ML estimates for materials that may not exist (not calculations)

compound & symmetry & system & method & remark & result \\
\hline
Zr12Fe2Co3Au & P21/m & - & ML-DFT (r2SCAN) & - & magnetisation 0.010 T \\
CaMg3SnTe5 & I4 & - & ML-r²SCAN+rVV10 & - & electron mass (in the ab plane) 0.32 m_e \\
Sc4Ni5Ag15Pt10Rh2 & Cmmm & - & ML-DFT (r2SCAN) & - & bulk over shear modulus 2.90 \\
Ti2Mn3Al & Amm2 & - & ML-DFT (r2SCAN) & - & mean interband ε2 from 800 to 2500 nm 44.0 \\
bismuthyl fluoride & P4/nmm & F_O & ML-hybrid DFT (HSE06) & further charges may be stable & transition level below conduction band (+1/0) 0.31 eV \\
RuCuZn2 & Fm-3m & - & ML-DFT (r2SCAN) & - & sunlight absorbed by an opaque piece 40.0 % \\
RbAc2F7 & Cmmm & - & ML-DFT (r2SCAN) & - & r2SCAN gap without the coupling 6.68 eV \\
K4Bi11 & P-1 & - & ML-r²SCAN+rVV10 & - & resistivity times mean free path along worst axis 87 ×10⁻¹⁶ Ω m² \\
NaSmTe2 & R-3m & (10-14) surface, from the bulk band edges & ML-hybrid DFT (HSE06) & 4f levels left out & electron affinity 3.39 eV \\
Pd5Ge & Fd-3m & - & ML-DFT-PBEsol & - & net moment 0.000 μB/atom \\
Zr5P3C & P63/mcm & - & ML-DFT (r2SCAN) & - & interband ε2 (5 eV) 11.1 \\
HfCr2O8 & P213 & - & ML-DFT (r2SCAN) & - & Debye temperature of the mean phonon frequency 783 K \\
CsGd3F10 & P63mc & at 300 K & ML-DFT (r2SCAN) & - & isochoric heat capacity 2.39 MJ/(m³ K) \\
Co4HfTe4 & I-42m & - & ML-DFT (r2SCAN) & - & elastic constant (C33) 99 GPa \\
Cs6MoP4 & P63mc & - & ML-r²SCAN+rVV10 shifted to the HSE06 gap & - & birefringence at long wavelengths 0.064 \\
Mg2Ir2Sn & C2/c & - & ML-DFT (r2SCAN) & - & interband ε2 (1 eV) 27.0 \\
Fe4PdAl2 & R-3m & - & ML-DFT (r2SCAN) & - & plasmonic quality −ε1/ε2 at 633 nm 0.24 \\
LiIn3P2S2 & Fmm2 & - & ML-r²SCAN+rVV10 & - & hole density of states mass 1.44 m_e \\
Ca6In5N & I-43m & - & ML-DFT (r2SCAN) & - & states at Fermi level 0.441 per eV per atom \\
CaMgSe2 & Cmcm & - & ML-r²SCAN+rVV10 shifted to the HSE06 gap & - & Abbe number 15.8 \\
ScMgPtZr & F-43m & - & ML-DFT (r2SCAN) & - & estimated band gap with spin-orbit coupling 0.00 eV \\
CaAuZnNi2 & Pmmm & - & ML-DFT (r2SCAN) & - & lowest plasmon 10.7 eV \\
Al0.5625Ga0.4375Sb/AlAs0.125Sb0.875 interface, strained to InAs (001) & - & - & ML-HSE06+SOC & - & estimated second layer's gap 1.49 eV \\
MnSi3V2(TaO4)6 & R3 & - & ML-r²SCAN+U & - & electron mass (in the ab plane) 4.5 m_e \\